These calculated values have been blurred a little, so none is exact

According to approximate hybrid DFT (HSE06), a Zr–Mg defect pair (Zr$_\text{Al}$–Mg$_\text{Al}$) in α-Al$_2$O$_3$ has a binding energy E$_b$ for Mg$_\text{Al}$[-1] + Zr$_\text{Al}$[+1] ⇌ (Mg$_\text{Al}$–Zr$_\text{Al}$)[0] (energy released on pairing) of 0.92 eV.
According to approximate hybrid DFT (HSE06), a N vacancy (V$_\text{N}$) in hexagonal BN has an E(+1/0) - E$_{VBM}$ of 3.34 eV.
According to approximate hybrid DFT (HSE06), a Ga–As defect pair (Ga$_\text{Si}$–As$_\text{Si}$) in Si-I has a binding energy E$_b$ for As$_\text{Si}$[+1] + Ga$_\text{Si}$[-1] ⇌ (As$_\text{Si}$–Ga$_\text{Si}$)[0] (energy released on pairing) of 1.07 eV.
According to approximate hybrid DFT (HSE06), a F–Zr defect pair (F$_\text{i}$–Zr$_\text{Hf}$) in monoclinic HfO$_2$ in P2$_1$/c, #14 (remark: the host may rearrange around Zr_Hf–F_i(0); Zr_Hf–F_i can rearrange into a lower defect; the host may rearrange around F_i(0); F_i can rearrange into a lower defect) has a binding energy E$_b$ for Zr$_\text{Hf}$[0] + F$_\text{i}$[0] ⇌ (Zr$_\text{Hf}$–F$_\text{i}$)[0] (energy released on pairing) of -0.06 eV.
According to approximate hybrid DFT (HSE06), a Ga–B defect pair (Ga$_\text{i}$–B$_\text{Ga}$) in wurtzite GaN has an E$_{CBM}$ - E(+1/0) of 0.34 eV.
According to approximate hybrid DFT (HSE06), a H–H defect pair (H$_\text{i}$–H$_\text{i}$) in rhombohedral LaAlO$_3$ has an E(+2/0) - E$_{VBM}$ of 3.78 eV.
According to approximate DFT (r2SCAN), interstitial Co (Co$_\text{i}$) diffusion in SiC in P6$_3$mc, #186 (4H, +1 charge state, unpaired electrons: 2) has a (0 0 1) in-plane migration barrier of 2.11 eV.
According to approximate hybrid DFT (HSE06), a Mg–Ca defect pair (Mg$_\text{Al}$–Ca$_\text{Al}$) in 2H-AlN has a binding energy E$_b$ for E$_F$ at the CBM (energy released on pairing) of -0.5 eV.
At the approximate hybrid DFT (HSE06) level, a S–In defect pair (S$_\text{O}$–In$_\text{Ga}$) in β-Ga$_2$O$_3$ (remark: In_Ga–S_O(+4) may not be converged) shows an E(+4/+2) - E$_{VBM}$ of 1.1 eV.
According to approximate hybrid DFT (HSE06), a vacancy–Be defect pair (V$_\text{As}$–Be$_\text{Ga}$) in zinc-blende GaAs in F$\bar{4}$3m, #216 (remark: v_As can rearrange into a lower defect) has a binding energy E$_b$ for Be$_\text{Ga}$[-1] + V$_\text{As}$[+3] ⇌ (Be$_\text{Ga}$–V$_\text{As}$)[+2] (energy released on pairing) of 1.08 eV.
According to approximate hybrid DFT (HSE06), a vacancy of Hf next to a vacancy of O in HfSiO4 in I41/amd (remark: v_Hf–v_O(-4) may not be converged) has an E(-3/-4) - E$_{VBM}$ of 4.71 eV.
At the approximate hybrid DFT (HSE06) level, a vacancy–Hf defect pair (V$_\text{O}$–Hf$_\text{Y}$) in cubic Y$_2$O$_3$ in Ia$\bar{3}$, #206 shows an E(+3/+2) - E$_{VBM}$ of 3.08 eV.
According to approximate hybrid DFT (HSE06), a Zr–C defect pair (Zr$_\text{Si}$–C$_\text{O}$) in alpha-quartz SiO$_2$ (remark: C_O–Zr_Si(-2) has rearranged away from the named sites) has a binding energy E$_b$ for C$_\text{O}$[-2] + Zr$_\text{Si}$[0] ⇌ (C$_\text{O}$–Zr$_\text{Si}$)[-2] (energy released on pairing) of 1.38 eV.
According to approximate hybrid DFT (HSE06), a Ti–Si defect pair (Ti$_\text{Zr}$–Si$_\text{Zr}$) in monoclinic ZrO$_2$ has an E(0/-1) - E$_{VBM}$ of 3.92 eV.
At the approximate DFT (r2SCAN) level, migration of the Mg$_\text{Ti}$–V$_\text{Ti}$ pair in TiSi$_2$ in Fddd, #70 (C54) (remark: 2 of the search's elastic bands or relaxations gave no result, which could hide a lower path) shows a migration barrier for 3D percolation of 3.96 eV.
According to approximate hybrid DFT (HSE06), a H–C defect pair (H$_\text{i}$–C$_\text{O}$) in ordered Hf$_{0.5}$Zr$_{0.5}$O$_2$ in Pc, #7 (chemically ordered alloy) has an E(+5/+3) - E$_{VBM}$ of 1.75 eV.
At the approximate hybrid DFT (HSE06) level, a H–vacancy defect pair (H$_\text{i}$–V$_\text{O}$) in wurtzite ZnO in P6$_3$mc, #186 shows a binding energy E$_b$ for V$_\text{O}$[+2] + H$_\text{i}$[+1] ⇌ (V$_\text{O}$–H$_\text{i}$)[+3] (energy released on pairing) of -0.49 eV.
According to approximate hybrid DFT (HSE06), a Si–N defect pair (Si$_\text{Ge}$–N$_\text{O}$) in α-quartz GeO$_2$ (remark: the host may rearrange around N_O–Si_Ge(+2)) has an E(+2/+1) - E$_{VBM}$ of 1.45 eV.
According to approximate hybrid DFT (HSE06), a zinc divacancy (V$_\text{Zn}$–V$_\text{Zn}$) in cubic ZnS (remark: v_Zn–v_Zn(+1) can rearrange into a lower defect; the host may rearrange around v_Zn–v_Zn(+1); v_Zn–v_Zn can rearrange into a lower defect; the host may rearrange around v_Zn(+1)) has a binding energy E$_b$ for V$_\text{Zn}$[0] + V$_\text{Zn}$[+1] ⇌ (V$_\text{Zn}$–V$_\text{Zn}$)[+1] (energy released on pairing) of 0.84 eV.
At the approximate DFT (r2SCAN) level, interstitial Hf (Hf$_\text{i}$) diffusion in Sc$_2$O$_3$ in Ia$\bar{3}$, #206 (bixbyite, +2 charge state, unpaired electrons: 2) shows a migration barrier for 3D percolation of 2.06 eV.
At the approximate hybrid DFT (HSE06) level, a Sb–Sb defect pair (Sb$_\text{Si}$–Sb$_\text{Si}$) in zinc-blende Si$_{0.5}$Ge$_{0.5}$ (chemically ordered alloy) shows a binding energy E$_b$ for E$_F$ at the VBM (energy released on pairing) of -0.47 eV.
At the approximate hybrid DFT (HSE06) level, F on O's site next to Li on Be's site in wurtzite BeO in P63mc shows a binding energy E$_b$ for F$_\text{O}$[+1] + Li$_\text{Be}$[0] ⇌ (F$_\text{O}$–Li$_\text{Be}$)[+1] (energy released on pairing) of 0.05 eV.
At the approximate DFT (r2SCAN) level, F migration by the interstitial mechanism in ZrN in Fm-3m (rock-salt) shows a migration barrier for 3D percolation of 1.62 eV.
At the approximate hybrid DFT (HSE06) level, Si on C's site next to Si on C's site in C in Fd-3m shows a binding energy E$_b$ for Si$_\text{C}$[0] + Si$_\text{C}$[0] ⇌ (Si$_\text{C}$–Si$_\text{C}$)[0] (energy released on pairing) of -3 eV.